Machine-learning estimates, not calculations

| Formula | System | Method | Remark | Result |
|---|---|---|---|---|
| β-Ga2O3 | nearest-neighbor pair of a Ga_i interstitial and a Cr atom at an interstitial site | ML-predicted HSE06 | shallow levels aren't counted | thermodynamic +5/+4 level above the valence band 2.21 eV |
| polar orthorhombic HfO2 | nearest-neighbor pair of Si at a Hf site and a B atom occupying a Hf site | estimated HSE06 | shallow levels aren't counted | 0/-1 ionization level above the VBM 1.23 eV |